According to an ML model of a dielectric-dependent hybrid with spin–orbit coupling, the CaGeO3/LaAlxY1−xO3 (x = 0.5) interface on SrTiO3(001) (remark: this method failed a lab check) has a conduction band offset Ec(LaAl0.5Y0.5O3) − Ec(CaGeO3) of 3.2 eV.
According to an ML model of a dielectric-dependent hybrid with spin–orbit coupling, the β-Al0.25In0.5Ga1.25O3/β-Ga2O3 interface on β-Ga2O3(−201) (remark: this method failed a lab check) has a conduction band offset Ec(β-Ga2O3) − Ec(β-Al0.25In0.5Ga1.25O3) of 0.0 eV.
At the ML model of a dielectric-dependent hybrid with spin–orbit coupling level, the KTaO3/LaGaxSc1−xO3 (x = 0.25) interface on CaTiO3(001) (remark: this method failed a lab check) shows a conduction band offset Ec(LaGa0.25Sc0.75O3) − Ec(KTaO3) of 2.9 eV.
At the ML model of a dielectric-dependent hybrid with spin–orbit coupling level, LaAl0.75Sc0.25O3/BiLuO3 on LSAT(001) (remark: this method failed a lab check) shows a conduction band offset Ec(BiLuO3) − Ec(LaAl0.75Sc0.25O3) of -1.3 eV.
According to an ML model of a dielectric-dependent hybrid with spin–orbit coupling, the LaxY1−xScO3 (x = 0.5)/BiScO3 interface on PbSnO3(001) (remark: this method failed a lab check) has a conduction band offset Ec(BiScO3) − Ec(La0.5Y0.5ScO3) of -1.9 eV.
At the ML model of a dielectric-dependent hybrid with spin–orbit coupling level, β-Al0.25In0.5Ga1.25O3/β-Al0.25Ga1.75O3 on β-Al1.25Ga0.75O3(−201) (remark: this method failed a lab check) shows a conduction band offset Ec(β-Al0.25Ga1.75O3) − Ec(β-Al0.25In0.5Ga1.25O3) of 0.4 eV.
According to an ML model of a dielectric-dependent hybrid with spin–orbit coupling, the β-AlxIn1−xGaO3 (x = 0.5)/β-Ga2O3 interface on β-Al0.5In0.25Ga1.25O3(001) (remark: this method failed a lab check) has a conduction band offset Ec(β-Ga2O3) − Ec(β-Al0.5In0.5GaO3) of 0.0 eV.
According to an ML model of a dielectric-dependent hybrid with spin–orbit coupling, the LaScO3/LaAlxY1−xO3 (x = 0.75) interface on NaNbO3(001) (remark: this method failed a lab check) has a conduction band offset Ec(LaAl0.75Y0.25O3) − Ec(LaScO3) of 0.0 eV.
According to an ML model of a dielectric-dependent hybrid with spin–orbit coupling, the β-AlxIn1−xGaO3 (x = 0.75)/β-(AlxGa1−x)2O3 (x = 0.375) interface on β-Al0.25Ga1.75O3(010) (remark: this method failed a lab check) has a conduction band offset Ec(β-Al0.75Ga1.25O3) − Ec(β-Al0.75In0.25GaO3) of 0.3 eV.
At the ML model of a dielectric-dependent hybrid with spin–orbit coupling level, PbSnO3/Ba0.5Ca0.5TiO3 on KTaO3(001) (remark: this method failed a lab check) shows a conduction band offset Ec(Ba0.5Ca0.5TiO3) − Ec(PbSnO3) of -0.2 eV.
According to an ML model of a dielectric-dependent hybrid with spin–orbit coupling, the La0.5Y0.5Al0.75In0.25O3/K0.5Ag0.5Nb0.5Sb0.5O3 interface on KNbO3(001) (remark: this method failed a lab check) has a conduction band offset Ec(K0.5Ag0.5Nb0.5Sb0.5O3) − Ec(La0.5Y0.5Al0.75In0.25O3) of -2.3 eV.
According to an ML model of a dielectric-dependent hybrid with spin–orbit coupling, the YGaO3/BaSnxTi1−xO3 (x = 0.5) interface on KNbO3(001) (remark: this method failed a lab check) has a conduction band offset Ec(BaSn0.5Ti0.5O3) − Ec(YGaO3) of -0.6 eV.
According to an ML model of a dielectric-dependent hybrid with spin–orbit coupling, the BaTiO3/YScO3 interface on BaTiO3(001) (remark: this method failed a lab check) has a conduction band offset Ec(YScO3) − Ec(BaTiO3) of 3.2 eV.
According to an ML model of a dielectric-dependent hybrid with spin–orbit coupling, KNbO3/SrZr0.25Sn0.75O3 on KTaO3(001) (remark: this method failed a lab check) has a conduction band offset Ec(SrZr0.25Sn0.75O3) − Ec(KNbO3) of 2.1 eV.
According to an ML model of a dielectric-dependent hybrid with spin–orbit coupling, the SrGeO3/CaTiO3 interface on NaNbO3(001) (remark: this method failed a lab check) has a conduction band offset Ec(CaTiO3) − Ec(SrGeO3) of 1.6 eV.
According to an ML model of a dielectric-dependent hybrid with spin–orbit coupling, the β-(InxGa1−x)2O3 (x = 0.125)/β-Al1.25In0.5Ga0.25O3 interface on β-Al0.25Ga1.75O3(−201) (remark: this method failed a lab check) has a conduction band offset Ec(β-Al1.25In0.5Ga0.25O3) − Ec(β-In0.25Ga1.75O3) of 0.7 eV.
At the ML model of a dielectric-dependent hybrid with spin–orbit coupling level, the KxNa1−xTaO3 (x = 0.5)/PbSnxTi1−xO3 (x = 0.5) interface on Ba0.5Sr0.5Zr0.25Ge0.75O3(001) (remark: this method failed a lab check) shows a conduction band offset Ec(PbSn0.5Ti0.5O3) − Ec(K0.5Na0.5TaO3) of 0.3 eV.
According to an ML model of a dielectric-dependent hybrid with spin–orbit coupling, the β-(AlxGa1−x)2O3 (x = 0.75)/β-(AlxIn1−x)2O3 (x = 0.75) interface on β-Al0.5In0.5GaO3(010) (remark: this method failed a lab check) has a conduction band offset Ec(β-Al1.5In0.5O3) − Ec(β-Al1.5Ga0.5O3) of -0.5 eV.
At the ML model of a dielectric-dependent hybrid with spin–orbit coupling level, the BaTiO3/Sr0.5Pb0.5Hf0.25Ti0.75O3 interface on LaGaO3(001) (remark: this method failed a lab check) shows a conduction band offset Ec(Sr0.5Pb0.5Hf0.25Ti0.75O3) − Ec(BaTiO3) of 0.1 eV.
At the ML model of a dielectric-dependent hybrid with spin–orbit coupling level, the NaNbO3/PbHfO3 interface on Ca0.5Pb0.5HfO3(001) (remark: this method failed a lab check) shows a conduction band offset Ec(PbHfO3) − Ec(NaNbO3) of 0.9 eV.
According to an ML model of a dielectric-dependent hybrid with spin–orbit coupling, the β-Al1.25In0.25Ga0.5O3/β-(AlxIn1−x)2O3 (x = 0.75) interface on β-In0.25Ga1.75O3(−201) (remark: this method failed a lab check) has a conduction band offset Ec(β-Al1.5In0.5O3) − Ec(β-Al1.25In0.25Ga0.5O3) of 0.3 eV.
At the ML model of a dielectric-dependent hybrid with spin–orbit coupling level, the NaTaxSb1−xO3 (x = 0.25)/CaSnxGe1−xO3 (x = 0.5) interface on SrZrO3(001) (remark: this method failed a lab check) shows a conduction band offset Ec(CaSn0.5Ge0.5O3) − Ec(NaTa0.25Sb0.75O3) of 0.4 eV.
According to an ML model of a dielectric-dependent hybrid with spin–orbit coupling, the NaNbxSb1−xO3 (x = 0.25)/PbSnxTi1−xO3 (x = 0.25) interface on BiScO3(001) (remark: this method failed a lab check) has a conduction band offset Ec(PbSn0.25Ti0.75O3) − Ec(NaNb0.25Sb0.75O3) of 0.3 eV.
At the ML model of a dielectric-dependent hybrid with spin–orbit coupling level, the SrxPb1−xSnO3 (x = 0.5)/PbSnO3 interface on KTaO3(001) (remark: this method failed a lab check) shows a conduction band offset Ec(PbSnO3) − Ec(Sr0.5Pb0.5SnO3) of -0.3 eV.